| Formula | Space group | System | Functional | Remark | Result |
|---|---|---|---|---|---|
| Hf3Ru4Sb | R-3m | - | ML-r²SCAN | - | predicted band gap 0.00 eV |
| (011̄8)-oriented Ti₄Mn₃Co surface | R3̄m | - | ML-r²SCAN | - | work function 4.30 eV |
| TaRh₃ on a 6H-SiC (0001) substrate | - | - | ML-r²SCAN | - | interface energy 0.93 J/m² |
| Pr2Ti2O5S2 | I4/mmm | - | ML-r²SCAN | - | electronic permittivity 6.27 |
| Al8PAs7 | F-43m | - | ML-r2SCANh | without LO-TO splitting | highest zone-center phonon frequency 415 cm⁻¹ |
| amorphous NdO₀.₃₃N₀.₇₈ on 1L MoTe₂ | - | - | ML-r2SCAN with hybrid band edges | a learned potential made the glass; this method failed a lab check; 4f levels left out | electron barrier 1.24 eV |
| 1L TiS₃ in contact with As (0001) | - | - | ML-r2SCAN+rVV10 | - | unrelaxed work of separation 0.32 J/m² |
| Na₆Ta₂Ti₉O₂₉ | Ama2 | - | ML-r2SCAN0 | without LO-TO splitting | highest zone-center phonon frequency 1098 cm⁻¹ |
| VMn6Ge | P4/mmm | - | ML-r²SCAN | - | formation energy -0.12 eV per atom |
| Mg | Fm3̄m | dilute Ta impurity | ML-r²SCAN | - | heat of solution from its element 1.51 eV |
| amorphous tantalum zirconium oxide (Zr/(Ta+Zr) = 0.35) | - | - | ML-r2SCAN+rVV10 | a learned potential made the glass | formation energy -3.23 eV/atom |
| Ag₂HfF₇ | C2/c | - | ML-HSE06 | - | predicted band gap 0.72 eV |
| Co₄AlS₈ | F4̄3m | - | ML-r²SCAN | - | predicted band gap 0.00 eV |
| PdSn₉O₂₀ | C2/m | neutral vacant tin site, tin-rich environment | ML-r²SCAN | - | formation energy 11.44 eV |
| amorphous Sm₀.₉Zr₀.₁O₁.₅₅ on GaN | - | - | ML-r2SCAN with hybrid band edges | a learned potential made the glass; this method failed a lab check; 4f levels left out | electron barrier 1.29 eV |
| Ag₂ZnGeTeSe₃ | Cm | - | ML-r2SCAN+rVV10 | - | bulk modulus 54 GPa |
| Cu₃TaS₄ | P4̄3m | - | ML-DD-RSH-CAM with spin-orbit coupling | - | predicted band gap 3.54 eV |
| amorphous SiO2/HfO2 with an oxide layer of 50% Po and 50% P | - | - | ML-r²SCAN | a learned potential made the glass; this method failed a lab check; the HfO2 is largely crystalline | threshold shift -1.024 V |
| ZrCo₃B₂ | R3̄m | - | ML-r²SCAN | - | shear modulus 156 GPa |
| C₁₀H₁₂HgN₄O₄ | P1̄ | - | ML-r2SCAN+rVV10 | - | hole mass 6.5 m_e |
| ScNi₂ on a GaSb (110) substrate | - | - | ML-r²SCAN | - | interface energy 0.30 J/m² |
| Ba7Ag(BO3)6 | P-1 | (010) surface | ML-r²SCAN | - | ionization potential 4.61 eV |
| Cd2Zn3TlGa4As5S5 | Pmm2 | - | ML-HSE06 with spin-orbit coupling where it matters, averaged at 300 K, over all directions | - | mean hole mass in HSE06 0.299 mₑ |
| amorphous silicon yttrium oxide (Y/(Si+Y) = 0.34) | - | - | ML-r²SCAN | a learned potential made the glass | static dielectric constant 8.1 |
| Hf3CBi | Pm-3m | - | ML-r2SCAN, from the Fermi surface | - | mean plasma frequency 4.48 eV |
| (100)-oriented BiAuPt₂Al₂ surface | P4mm | - | ML-r²SCAN | - | surface energy 0.97 J/m² |
| LuTaO4 | P2/c | Lu on Ta's site | ML-r2SCAN with HSE06 band edges | further charges may be stable | transition level above valence band (0/-1) 1.06 eV |
| (312̄)-oriented LaCo₂Zn₂ surface | C2/m | - | ML-r²SCAN | - | surface energy 1.15 J/m² |
| Sr₃Mn₂GeO₉ | P3̄m1 | - | ML-r2SCAN+U and HSE06 | - | static dielectric constant 36.0 |
| Mn₅Al₃Fe₁₇Ag₃ | P3m1 | - | ML-PBEsol | - | bulk modulus 178 GPa |
| V₄Cr₅Mo₂ | C2/m | - | ML-r²SCAN | - | bulk modulus 149 GPa |
| Be₃SiO₄ | C222 | - | ML-r2SCANh | - | static dielectric constant 7.2 |